Calculated results with some random noise added

w-AlN, C(N)–Hf(Al) pair by approximate DFT-HSE06 => transition level above valence band (+3/+1) 0.2 eV
rock-salt MgO, V(O)–H(i) pair by approximate DFT-HSE06 (remark: the atom fills the vacancy) => binding energy (positive if they attract) (between neutral defects) 3.43 eV
monoclinic ZrO2, Ga(Zr)–Hf(Zr) pair by approximate DFT-HSE06 (remark: the host may rearrange around Ga_Zr–Hf_Zr(+1); the host may rearrange around Ga_Zr(+1)) => binding energy (positive if they attract) (Ga_Zr(+1) + Hf_Zr(0) → Ga_Zr–Hf_Zr(+1)) -0.07 eV
SrTiO3 in I4/mcm, Hf migration by the interstitial mechanism, tetragonal, charge +3, unpaired electrons: 1 by approximate DFT-HSE06 => migration barrier (in all three dimensions) 3.12 eV
h-BN in P63/mmc, C on N's site next to Mg on B's site by approximate DFT-HSE06 (remark: C_N–Mg_B(-2) has rearranged away from the named sites) => binding energy (positive if they attract) (C_N(-1) + Mg_B(-1) → C_N–Mg_B(-2)) 0.22 eV
zinc-blende InP in F-43m, Mg on In's site next to a vacancy of P by approximate DFT-HSE06 => transition level above valence band (+2/0) 0.04 eV
rutile GeO2 in P42/mnm, Si(Ge)–V(Ge) pair by approximate DFT-HSE06 (remark: Si_Ge–v_Ge(+2) can rearrange into a lower defect; Si_Ge–v_Ge can rearrange into a lower defect; v_Ge(0) can rearrange into a lower defect; the host may rearrange around v_Ge(0); v_Ge can rearrange into a lower defect) => binding energy (positive if they attract) (Fermi level at the valence band's top) -0.13 eV
zinc-blende SiGe in F-43m, V(Si)–H(i) pair, chemically ordered alloy by approximate DFT-HSE06 => binding energy (positive if they attract) (v_Si(0) + H_i(-1) → v_Si–H_i(-1)) 2.19 eV
4H-SiC in P63mc, C antisite on the Si site complexed with a vanadium-on-Si substitution by approximate DFT-HSE06 => transition level above valence band (0/-1) 2.25 eV
α-SnO in P4/nmm, F(O)–Y(Sn) pair by approximate DFT-HSE06 (remark: F_O–Y_Sn(0) has rearranged away from the named sites) => binding energy (positive if they attract) (between neutral defects) 0.43 eV
diamond-cubic Si in Fd-3m, migration of the Ti interstitial, q = +1, unpaired electrons: 3 by approximate DFT-r2SCAN => migration barrier (in all three dimensions) 1.98 eV
wurtzite ZnO in P63mc, Cl(O)–Mg(Zn) pair by approximate DFT-HSE06 => binding energy (positive if they attract) (between neutral defects) 0.34 eV
zinc-blende BAs in F-43m, migration of the N interstitial, q = +1 by approximate DFT-HSE06 => migration barrier (in all three dimensions) 1.33 eV
cubic Sc2O3, Si(Sc)–Zr(Sc) pair by approximate DFT-HSE06 => binding energy (positive if they attract) (Si_Sc(-1) + Zr_Sc(+1) → Si_Sc–Zr_Sc(0)) 0.88 eV
HfSiO4 in I41/amd, V(O)–V(O) pair by approximate DFT-HSE06 => binding energy (positive if they attract) (v_O(0) + v_O(+1) → v_O–v_O(+1)) 0.98 eV
beta-Ga2O3, Cl(O)–N(O) pair by approximate DFT-HSE06 => binding energy (positive if they attract) (Fermi level at the conduction band's bottom) 0.7 eV
cubic AlAs, C(As)–H(i) pair by approximate DFT-HSE06 => binding energy (positive if they attract) (C_As(-1) + H_i(+1) → C_As–H_i(0)) 1.53 eV
anatase TiO2 in I41/amd, N on O's site next to Y on Ti's site by approximate DFT-HSE06 (remark: N_O–Y_Ti(+4) has rearranged away from the named sites; N_O–Y_Ti(+4) may not be converged; the host may rearrange around N_O–Y_Ti(+4)) => transition level above valence band (+4/+1) 1.91 eV
Rh in Fm-3m, Nb migration by the vacancy mechanism, fcc, on Rh's site, paired with a vacancy of Rh by approximate DFT-r2SCAN => migration barrier (in all three dimensions) 2.03 eV
HfZrO4 (hafnium zirconium oxide) in Pc, La(Zr)–Si(Hf) pair, chemically ordered alloy by approximate DFT-HSE06 => binding energy (positive if they attract) (La_Zr(-1) + Si_Hf(+1) → La_Zr–Si_Hf(0)) 0.77 eV
monoclinic HfO2 in P21/c, Nb on Hf's site next to S on O's site by approximate DFT-HSE06 (remark: some electrons of Nb_Hf–S_O(-2) may be the host's own; a level of Nb_Hf–S_O may be missing) => binding energy (positive if they attract) (Nb_Hf(-1) + S_O(-1) → Nb_Hf–S_O(-2)) 0.42 eV
zinc-blende GaP, Cd(Ga)–Te(P) pair by approximate DFT-HSE06 => binding energy (positive if they attract) (Fermi level at the conduction band's bottom) 0.33 eV
zinc-blende GaAs in F-43m, Te(As)–V(Ga) pair by approximate DFT-HSE06 (remark: v_Ga can rearrange into a lower defect) => binding energy (positive if they attract) (Fermi level at the valence band's top) 0.54 eV
C in Fd-3m, N(C)–S(C) pair by approximate DFT-HSE06 (remark: N_C–S_C(-1) has rearranged away from the named sites) => binding energy (positive if they attract) (Fermi level at the conduction band's bottom) 2.84 eV
α-Al2O3, Ge(Al)–Hf(Al) pair by approximate DFT-HSE06 => binding energy (positive if they attract) (Ge_Al(-1) + Hf_Al(+1) → Ge_Al–Hf_Al(0)) 1.4 eV
ZnTe in F-43m, vacancy of Te next to a vacancy of Te by approximate DFT-HSE06 (remark: v_Te–v_Te can rearrange into a lower defect; v_Te can rearrange into a lower defect) => binding energy (positive if they attract) (v_Te(0) + v_Te(+2) → v_Te–v_Te(+2)) 0.93 eV
wurtzite GaN in P63mc, F(N)–Mn(Ga) pair by approximate DFT-HSE06 => transition level above valence band (+1/-1) 2.77 eV
bixbyite In2O3, N(O)–Si(In) pair by approximate DFT-HSE06 (remark: the host may rearrange around N_O–Si_In(+2)) => transition level below conduction band (+2/0) 0.6 eV
rutile SnO2 in P42/mnm, V(O)-mediated Cl(O) diffusion, q = +1 by approximate DFT-r2SCAN (remark: The lowest form has the vacancy as far from the guest as the definition allows, so they may repel, and be kept together only by the definition) => migration barrier (along [0 0 1]) 3.81 eV
rhombohedral LaAlO3 in R-3c, Ca on La's site next to a vacancy of La by approximate DFT-HSE06 (remark: Ca_La–v_La(-4) may not be converged) => binding energy (positive if they attract) (Ca_La(-1) + v_La(-3) → Ca_La–v_La(-4)) -0.09 eV
alpha-CaF2, V(Ca)–F(i) pair by approximate DFT-HSE06 (remark: the host may rearrange around v_Ca–F_i(+1)) => transition level below conduction band (+1/0) 9.26 eV
alpha-quartz SiO2, Al(Si)–Ge(Si) pair by approximate DFT-HSE06 => transition level above valence band (+1/0) -0.06 eV